Approximate values from a learned model for possibly hypothetical materials

compound & space group & system & functional & remark & result \\
\hline
La1 O7 Si2 Y1 & No. 1 & - & ML-r²SCAN & - & max. thickness-mode k² 3.72 % \\
half-Heusler NbCoGe & - & - & ML-r²SCAN & - & bulk modulus 199 GPa \\
radium platinum fluoride RaPtF$_{6}$ & No. 166 & - & ML-r2SCAN + spin-orbit coupling & - & spin-splitting parameter α of the conduction band 0.0000 eV Å \\
amorphous Ge60Sn13Te20Se7 & - & - & ML-r2SCAN+rVV10 & a learned potential made the glass & mean coordination 3.5 \\
Mg-Mn-Ni-Pd compound Mg$_{8}$Mn$_{4}$NiPd & No. 1 & - & ML-r²SCAN & - & R(633 nm) 62.9 % \\
CsYSiO4 & P21 & - & ML-r2SCAN+rVV10 & - & cell volume per atom 16.6 A^3/atom \\
Au-Co-Ga compound AuCo$_{3}$Ga & No. 74 & - & ML-r²SCAN & - & lowest volume plasmon energy E$_{p}$ 15.0 eV \\
La3 O8 S4 Tl4 Tm1 & No. 11 & at 300 K & ML-r²SCAN & - & anharmonic linewidth/frequency (heat-capacity-weighted, %) 5.65 \\
calcium cyanate (CaC$_{2}$O$_{2}$N$_{2}$) & No. 9 & - & ML-r2SCAN+rVV10 & - & predicted smallest valence-to-conduction band separation at the same k-point 4.42 eV \\
CaLaPu2N4 & Cmcm & - & ML-r²SCAN & - & predicted energy gap including spin-orbit interaction 0.00 eV \\
strontium silver silicide Sr$_{2}$AgSi & No. 11 & - & ML-r²SCAN & - & cell volume per atom 30.1 A^3/atom \\
barium aluminum antimonide BaAlSb & No. 156 & - & ML-r2SCAN+rVV10 and r2SCAN & - & elastic stiffness constant C$_{44}$ 33.4 GPa \\
K2PuO3 & Cmc21 & - & ML-r²SCAN & - & mean sound velocity v$_{m}$ 2.20 km s⁻¹ \\
C$_{12}$H$_{8}$N$_{2}$O$_{4}$Pd & No. 14 & - & ML-r2SCAN+rVV10 & - & elastic stiffness constant C$_{11}$ 31 GPa \\
HfB4Mo3Ru4Pt3 & Amm2 & - & ML-r²SCAN & - & universal anisotropy index (5G_V/G$_{R}$ + K$_{V}$/K$_{R}$ − 6) 0.203 \\
Ag1 As2 In3 Se2 & No. 115 & Se on the As site, in the growth that favours it most & ML-r2SCAN with HSE06 band edges & further charges may be stable & formation energy (charge -1, Fermi level at VBM) 2.11 eV \\